According to ML-HSE06, N-site O (ON) in orthorhombic Ba4CaSi2N6 (space group Fddd, #70) (remark: further charges may be stable) has a (0/+) level relative to the valence band maximum of 2.39 eV.

At the ML-HSE06 level, Se-site F (FSe) in orthorhombic GeAsSe (space group Pnna, #52) (remark: further charges may be stable) shows a (0/+) level relative to the valence band maximum of 1.25 eV.

At the ML-r²SCAN with HSE06 band edges level, La-site Zr (Zr_{La}) in m-LaVO4 (remark: further charges may be stable) shows a (0/+) level relative to the valence band maximum of 3.82 eV.

At the ML-r²SCAN with HSE06 band edges level, a missing N atom (VN) in monoclinic C16H10N4 (space group C2, #5) (remark: further charges may be stable) shows a (0/+) level relative to the valence band maximum of 0.17 eV.

At the ML-r²SCAN with HSE06 band edges level, vanadium-site Mo (Mo_{V}) in columbite-type ZnV2O6 (remark: further charges may be stable) shows a (0/+) level relative to the valence band maximum of 2.59 eV.

According to ML-r²SCAN+rVV10 with HSE06 band edges, S-site F (FS) in orthorhombic Mg15CdSe8S8 (space group Fmm2, #42) (remark: further charges may be stable) has a (0/+) level relative to the valence band maximum of 2.72 eV.

According to ML-r²SCAN with HSE06 band edges, N-site C (CN) in tetragonal Rb3P6N11 (space group P4bm, #100) (remark: further charges may be stable) has a (0/+) level relative to the valence band maximum of 0.17 eV.

At the ML-r²SCAN with HSE06 band edges level, Br on O's site in Ti3Zn3HgO10 (space group R32) (remark: further charges may be stable) shows a (0/+) level relative to the valence band maximum of 3.09 eV.

At the ML-HSE06 level, a native Y interstitial (Y_{i}) in monoclinic YTaO4 (space group C2/c, #15) (remark: further charges may be stable) shows a (0/+) level relative to the valence band maximum of 4.75 eV.

According to ML-r²SCAN with HSE06 band edges, O-site N (NO) in monoclinic KNaMgO2 (space group C2/c, #15) (remark: further charges may be stable) has a (0/+) level relative to the valence band maximum of 1.01 eV.

At the ML-HSE06 level, Ga-site Si (SiGa) in cubic Ga4As3P (space group P-43m, #215) (remark: further charges may be stable) shows a (0/+) level relative to the valence band maximum of 1.66 eV.

At the ML-HSE06 level, a missing O atom (VO) in triclinic RbAg4NbO5 (space group P-1, #2) (remark: further charges may be stable) shows a (0/+) level relative to the valence band maximum of 1.11 eV.